# Output of a DFT surrogate for known or invented materials

crystal	symmetry	functional	result
Sr6PdPt2Au	R3	ML-r²SCAN	Pugh's ratio B/G 2.29
Rb2MgPaSe4	P2/m	ML-r2SCAN+rVV10 shifted to the HSE06 gap	birefringence (λ = 589 nm) 0.172
Zr5Ir	P4/mmm	ML-r²SCAN	Pugh's ratio B/G 2.56
TiCrTe3S	P2/m	ML-r2SCAN+rVV10	degree of spin polarization of the current -11 %